Estimates for ideal, clean interfaces

Compound; Method; Remark; Work of separation [J/m²]
cubic TaN(100)/Ti(0001) interface; ML-estimated r2SCAN+rVV10; -; 4
PtS₂(0001)/AgAlTe₂(101) interface; ML-estimated r2SCAN+rVV10; -; 0.3
IrGe(011)/Gd₂BiO₂(001) interface; ML-estimated r2SCAN+rVV10; -; 2.7
CaI₂(0001)/BaO₂(001) interface; ML-estimated r2SCAN+rVV10; -; 0.2
AgMg(110) on a wolframite-type MgWO₄(1̄11) substrate; ML-estimated r2SCAN+rVV10; this method failed a lab check: a work of adhesion's change between two substrates; 0.9
LaNi₂(100)/LaBi(100) interface; ML-estimated r2SCAN+rVV10; -; 1.5
TiIr₃(110)/CuGaS₂(101) interface; ML-estimated r2SCAN+rVV10; this method failed a lab check: work of separation; 2.3
AgMg(110) on Mo2N(001) (anti-anatase structure); ML-estimated r2SCAN+rVV10; this method has passed no lab check, and failed one on pairs that react; 2.2
Na₂O(110)/cubic ZnS(100) interface; ML-estimated r2SCAN+rVV10; -; 1.2
Mg₂PN₃(100)/Y₃GaO₆(110) interface; ML-estimated r2SCAN+rVV10; -; 1.4
Cs(110)/NaI(100) interface; ML-estimated r2SCAN+rVV10; this method failed a lab check: work of separation; 0.2
Fd-3m LaNi2(110) on Pm-3m ScAl3(111); ML-estimated r2SCAN+rVV10; -; 2.9
Ca₃WO₆(001)/AgAuF₄(100) interface; ML-estimated r2SCAN+rVV10; -; 1.7
W₂B(101)/Ge(100) interface; ML-estimated r2SCAN+rVV10; this method failed a lab check: work of separation; 3.2
Zr₅Ge₃(101̄0)/Nb₅Se₄(100) interface; ML-estimated r2SCAN+rVV10; -; 1.6
Pd(110)/ZrMo₂(110) interface; ML-estimated r2SCAN+rVV10; -; 5.4
Ti₂O(011̄1)/NdMg₂(110) interface; ML-estimated r2SCAN+rVV10; -; 2.1
HfMo₂(111)/La₄Ti₃O₁₂(011̄2) interface; ML-estimated r2SCAN+rVV10; this method failed a lab check: work of separation; 2.6
cubic La(111)/Mg₂Sn(110) interface; ML-estimated r2SCAN+rVV10; this method failed a lab check: work of separation; 1.6
AgInO₂(011̄2)/ThNiSn(100) interface; ML-estimated r2SCAN+rVV10; -; 1.8
MgB₂(101̄1)/AuZn(100) interface; ML-estimated r2SCAN+rVV10; -; 2.4
BaMgF₄(010)/SrHBr(001) interface; ML-estimated r2SCAN+rVV10; -; 0.4
CaCd₂Sb₂(0001)/GaP(100) interface; ML-estimated r2SCAN+rVV10; -; 1
Ta₂C(0001)/IrSi(101) interface; ML-estimated r2SCAN+rVV10; -; 5
Rh₂S₃(100)/LiRhO₂(101̄4) interface; ML-estimated r2SCAN+rVV10; -; 1.5
FeRh(110)/Na₃P(0001) interface; ML-estimated r2SCAN+rVV10; this method failed a lab check: work of separation; 1.3
LaZn₅(0001)/Ir₃Si(101) interface; ML-estimated r2SCAN+rVV10; -; 4.1
HfH₂(101)/ScPt(111) interface; ML-estimated r2SCAN+rVV10; -; 2.3
NbIr₃(110)/SiO₂(100) (P4₁2₁2) interface; ML-estimated r2SCAN+rVV10; this method failed a lab check: work of separation; 2.7
Ti₂GaC(0001)/Tm(101̄1) interface; ML-estimated r2SCAN+rVV10; -; 3.4
Ni₃Ge(111)/SrSn(010) interface; ML-estimated r2SCAN+rVV10; -; 1.7
HfB₂(112̄0)/Rh(100) interface; ML-estimated r2SCAN+rVV10; -; 5.4